Estimates from a network trained on simulations for known or invented materials.

ML-HSE06 with spin–orbit coupling run on In0.125Al0.5625Ga0.3125N/Ga0.75Al0.25N heterojunction, (0001) orientation, at the in-plane lattice constant of GaN (remark: this method failed a lab check) finished: CBO (Al0.25Ga0.75N − In0.125Al0.5625Ga0.3125N) = 0.0 eV
ML-HSE06 with spin–orbit coupling run on In0.125Al0.125Ga0.75As0.4375Sb0.5625/In0.125Al0.125Ga0.75As0.8125Sb0.1875 heterojunction, (110) orientation, at the in-plane lattice constant of Si0.25Ge0.75 (remark: this method failed a lab check) finished: CBO (In0.125Al0.125Ga0.75As0.8125Sb0.1875 − In0.125Al0.125Ga0.75As0.4375Sb0.5625) = 0.1 eV
ML-HSE06 with spin–orbit coupling run on AlSb0.0625As0.9375/Ga0.75In0.25As heterojunction, (001) orientation, at the in-plane lattice constant of InP (remark: this method failed a lab check) finished: CBO (In0.25Ga0.75As − AlAs0.9375Sb0.0625) = -0.6 eV
ML-HSE06 with spin–orbit coupling run on Al0.8125Ga0.1875As0.9375Sb0.0625/AlSb0.375As0.625 heterojunction, (001) orientation, at the in-plane lattice constant of AlP (remark: this method failed a lab check) finished: CBO (AlAs0.625Sb0.375 − Al0.8125Ga0.1875As0.9375Sb0.0625) = -0.2 eV
ML-HSE06 with spin–orbit coupling run on In0.75Ga0.25As0.875Sb0.125/Ge heterojunction, (001) orientation, at the in-plane lattice constant of GaSb (remark: this method failed a lab check) finished: CBO (Ge − In0.75Ga0.25As0.875Sb0.125) = 0.1 eV
ML-HSE06 with spin–orbit coupling run on Ga0.1875In0.8125As/In0.6875Al0.0625Ga0.25As0.75Sb0.25 heterojunction, (001) orientation, at the in-plane lattice constant of AlAs0.5625Sb0.4375 (remark: this method failed a lab check) finished: CBO (In0.6875Al0.0625Ga0.25As0.75Sb0.25 − In0.8125Ga0.1875As) = 0.2 eV
ML-HSE06 with spin–orbit coupling run on In0.5Ga0.5As/In0.1875Al0.8125As0.75Sb0.25 on GaP(110) (remark: this method failed a lab check) finished: CBO (In0.1875Al0.8125As0.75Sb0.25 − In0.5Ga0.5As) = 0.0 eV
ML-HSE06 with spin–orbit coupling run on ZnO/Ga0.875In0.125N heterojunction, (0001) orientation, at the in-plane lattice constant of ZnO (remark: this method failed a lab check) finished: CBO (In0.125Ga0.875N − ZnO) = 0.0 eV
ML-HSE06 with spin–orbit coupling run on Ga0.9375In0.0625As/Sn0.09375Si0.90625 heterojunction, (001) orientation, at the in-plane lattice constant of GaAs (remark: this method failed a lab check) finished: CBO (Si0.90625Sn0.09375 − In0.0625Ga0.9375As) = -0.3 eV
ML-HSE06 with spin–orbit coupling run on MgS0.4375Te0.5625/In0.125Al0.875As0.8125P0.1875 on InP(110) (remark: this method failed a lab check) finished: CBO (In0.125Al0.875As0.8125P0.1875 − MgS0.4375Te0.5625) = -0.4 eV
ML-HSE06 with spin–orbit coupling run on Ga0.6875Al0.3125As/Al0.0625Ga0.9375As0.875Sb0.125 heterojunction, (001) orientation, at the in-plane lattice constant of Si0.5Ge0.5 (remark: this method failed a lab check) finished: CBO (Al0.0625Ga0.9375As0.875Sb0.125 − Al0.3125Ga0.6875As) = -0.2 eV
ML-HSE06 with spin–orbit coupling run on AlP0.125As0.875/GaSb0.25P0.75 heterojunction, (001) orientation, at the in-plane lattice constant of InP (remark: this method failed a lab check) finished: CBO (GaP0.75Sb0.25 − AlAs0.875P0.125) = 0.0 eV
ML-HSE06 with spin–orbit coupling run on GaAs/In0.125Al0.875As0.3125Sb0.6875 heterojunction, (001) orientation, at the in-plane lattice constant of In0.625Al0.375As (remark: this method failed a lab check) finished: CBO (In0.125Al0.875As0.3125Sb0.6875 − GaAs) = 0.8 eV
ML-HSE06 with spin–orbit coupling run on ZnTe0.375Se0.625/AlSb0.875As0.125 heterojunction, (001) orientation, at the in-plane lattice constant of GaSb (remark: this method failed a lab check) finished: CBO (AlAs0.125Sb0.875 − ZnSe0.625Te0.375) = 0.6 eV
ML-HSE06 with spin–orbit coupling run on CdS0.125Se0.5625Te0.3125/Ga0.75In0.25Sb heterojunction, (110) orientation, at the in-plane lattice constant of InAs0.8125Sb0.1875 (remark: this method failed a lab check) finished: CBO (In0.25Ga0.75Sb − CdS0.125Se0.5625Te0.3125) = 0.4 eV
ML-HSE06 with spin–orbit coupling run on In0.0625Al0.4375Ga0.5N/Al0.8125In0.1875N heterojunction, (0001) orientation, at the in-plane lattice constant of GaN (remark: this method failed a lab check) finished: CBO (In0.1875Al0.8125N − In0.0625Al0.4375Ga0.5N) = 0.0 eV
ML-HSE06 with spin–orbit coupling run on In0.375Al0.625P0.9375Sb0.0625/GaP0.125As0.875 heterojunction, (001) orientation, at the in-plane lattice constant of Zn0.875Cd0.125Se (remark: this method failed a lab check) finished: CBO (GaAs0.875P0.125 − In0.375Al0.625P0.9375Sb0.0625) = -0.1 eV
ML-HSE06 with spin–orbit coupling run on GaN/In0.0625Al0.25Ga0.6875N heterojunction, (10−10) orientation, at the in-plane lattice constant of ZnO (remark: this method failed a lab check) finished: CBO (In0.0625Al0.25Ga0.6875N − GaN) = 0.1 eV
ML-HSE06 with spin–orbit coupling run on In0.875Al0.125P/In0.125Ga0.875As on GaAs0.5625P0.4375(001) (remark: this method failed a lab check) finished: CBO (In0.125Ga0.875As − In0.875Al0.125P) = -0.1 eV
ML-HSE06 with spin–orbit coupling run on Si0.46875Ge0.40625Sn0.125/Si0.5Ge0.375Sn0.125 heterojunction, (001) orientation, at the in-plane lattice constant of Si0.5Ge0.5 (remark: this method failed a lab check) finished: CBO (Si0.5Ge0.375Sn0.125 − Si0.46875Ge0.40625Sn0.125) = 0.0 eV
ML-HSE06 with spin–orbit coupling run on Mg0.3125Zn0.6875S/Mg0.375Zn0.625S heterojunction, (001) orientation, at the in-plane lattice constant of InP (remark: this method failed a lab check) finished: CBO (Zn0.625Mg0.375S − Zn0.6875Mg0.3125S) = 0.1 eV
ML-HSE06 with spin–orbit coupling run on Al0.5625In0.4375As/Ga0.75In0.25As heterojunction, (001) orientation, at the in-plane lattice constant of In0.4375Ga0.5625As (remark: this method failed a lab check) finished: CBO (In0.25Ga0.75As − In0.4375Al0.5625As) = -0.5 eV
ML-HSE06 with spin–orbit coupling run on In0.6875Al0.3125As0.9375P0.0625/In0.375Ga0.625As0.5625Sb0.4375 on GaP0.6875Sb0.3125(001) (remark: this method failed a lab check) finished: CBO (In0.375Ga0.625As0.5625Sb0.4375 − In0.6875Al0.3125As0.9375P0.0625) = 0.0 eV
ML-HSE06 with spin–orbit coupling run on In0.1875Al0.125Ga0.6875As/GaAs0.1875P0.4375Sb0.375 heterojunction, (110) orientation, at the in-plane lattice constant of GaAs (remark: this method failed a lab check) finished: CBO (GaAs0.1875P0.4375Sb0.375 − In0.1875Al0.125Ga0.6875As) = 0.3 eV
ML-HSE06 with spin–orbit coupling run on Ge0.96875Sn0.03125/AlAs0.4375P0.3125Sb0.25 on InP(110) (remark: this method failed a lab check) finished: CBO (AlAs0.4375P0.3125Sb0.25 − Ge0.96875Sn0.03125) = 0.6 eV
ML-HSE06 with spin–orbit coupling run on Ge/Si0.96875Ge0.03125 on Si0.75Ge0.25(001) (remark: this method failed a lab check) finished: CBO (Si0.96875Ge0.03125 − Ge) = -0.5 eV
ML-HSE06 with spin–orbit coupling run on InP0.25As0.75/GaSb0.5As0.5 heterojunction, (001) orientation, at the in-plane lattice constant of InP (remark: this method failed a lab check) finished: CBO (GaAs0.5Sb0.5 − InAs0.75P0.25) = 0.5 eV
ML-HSE06 with spin–orbit coupling run on In0.0625Ga0.9375As/AlP on GaAs(001) (remark: this method failed a lab check) finished: CBO (AlP − In0.0625Ga0.9375As) = -0.3 eV
ML-HSE06 with spin–orbit coupling run on In0.125Al0.6875Ga0.1875N/Ga0.8125Al0.1875N heterojunction, (0001) orientation, at the in-plane lattice constant of GaN (remark: this method failed a lab check) finished: CBO (Al0.1875Ga0.8125N − In0.125Al0.6875Ga0.1875N) = -0.2 eV
ML-HSE06 with spin–orbit coupling run on In0.5Al0.125Ga0.375As0.125Sb0.875/In0.875Al0.125As0.125Sb0.875 on In0.5Al0.125Ga0.375As0.125Sb0.875(001) (remark: this method failed a lab check) finished: CBO (In0.875Al0.125As0.125Sb0.875 − In0.5Al0.125Ga0.375As0.125Sb0.875) = 0.0 eV
ML-HSE06 with spin–orbit coupling run on In0.375Ga0.625As0.4375Sb0.5625/InP0.875As0.125 heterojunction, (001) orientation, at the in-plane lattice constant of InAs (remark: this method failed a lab check) finished: CBO (InAs0.125P0.875 − In0.375Ga0.625As0.4375Sb0.5625) = 0.0 eV
ML-HSE06 with spin–orbit coupling run on Ga0.5In0.5As/Ga0.9375In0.0625As heterojunction, (001) orientation, at the in-plane lattice constant of InP (remark: this method failed a lab check) finished: CBO (In0.0625Ga0.9375As − In0.5Ga0.5As) = 0.1 eV